Estimated by a model fitted to DFT

| compound | method | remark | work of separation [J/m²] |
|---|---|---|---|
| I4/mmm TaNi2(001) on Cmcm FeAl6(100) | surrogate r2SCAN+rVV10 | - | 4.24 |
| Hf3Te2 (001) [I4/mmm]/Mg (0001) [P6_3/mmc] interface | surrogate r2SCAN+rVV10 | - | 0.49 |
| Hf5Ge3 (0001) [P6_3/mcm]/Yb (111) [Fm-3m] interface | surrogate r2SCAN+rVV10 | - | 2.19 |
| Ge (111) [Fd-3m]/KErS2 (0001) [R-3m] interface | surrogate r2SCAN+rVV10 | - | 0.37 |
| 4H SiC(10-10) on I41/amd YVO4(110) | surrogate r2SCAN+rVV10 | - | 2.22 |
| Nb5Se4 (110) [I4/m]/NbC (100) [Fm-3m] interface | surrogate r2SCAN+rVV10 | - | 1.14 |
| Mg3Sb2 (0001) [P-3m1]/GaAs (111)B [F-43m] interface | surrogate r2SCAN+rVV10 | - | 1.22 |
| P6/mmm VB2(10-12) on Fm-3m Ir(110) | surrogate r2SCAN+rVV10 | - | 5.29 |
| WB (001) [I4_1/amd]/RuAs2 (101) [Pnnm] interface | surrogate r2SCAN+rVV10 | this method failed a lab check: work of separation | 2.97 |
| Co2MnSn (111) [Fm-3m]/Ag (100) [Fm-3m] interface | surrogate r2SCAN+rVV10 | - | 2.66 |
| Cu (111) [Fm-3m]/AgScSe2 (10-10) [P-3m1] interface | surrogate r2SCAN+rVV10 | this method failed a lab check: work of separation | 1.58 |
| I-43m Li3NbO4(100) on Ibam SiSe2(010) | surrogate r2SCAN+rVV10 | - | 0.28 |
| I4/m Nb5Te4(110) on Fm-3m BaF2(110) | surrogate r2SCAN+rVV10 | this method failed a lab check: work of separation | 0.4 |
| IrGe (011) [Pnma]/NaBr (100) [Fm-3m] interface | surrogate r2SCAN+rVV10 | this method failed a lab check: work of separation | 0.39 |
| InGaAs2 (001) [P-4m2] [zincblende (100)]/GaAs (100) [F-43m] interface | surrogate r2SCAN+rVV10 | - | 1.96 |
| Co2B (101) [I4/mcm]/RhSi (110) [P2_13] interface | surrogate r2SCAN+rVV10 | - | 4.15 |
| TmIn3 (111) [Pm-3m]/In (001) [I4/mmm] interface | surrogate r2SCAN+rVV10 | - | 1.27 |
| HgIn (10-14) [R-3m]/ZnTe (110) [F-43m] interface | surrogate r2SCAN+rVV10 | this method failed a lab check: work of separation | 0.61 |
| Mo2N (001) [I4_1/amd]/Be (10-11) [P6_3/mmc] interface | surrogate r2SCAN+rVV10 | - | 3.29 |
| Pm-3m SrHg(110) on Cmcm TaB(001) | surrogate r2SCAN+rVV10 | - | 1.97 |
| P-3m1 Ag2F(10-10) on Pm-3m MgAu(111) | surrogate r2SCAN+rVV10 | - | 2.6 |
| MoO2 (10-1) [P2_1/c]/BaAgSb (0001) [P6_3/mmc] interface | surrogate r2SCAN+rVV10 | this method failed a lab check: work of separation | 0.95 |
| LiZnN (110) [F-43m]/NaO (10-10) [P-62m] interface | surrogate r2SCAN+rVV10 | - | 1.37 |
| Cs (100) [Im-3m]/RuAl (100) [Pm-3m] interface | surrogate r2SCAN+rVV10 | - | 1.39 |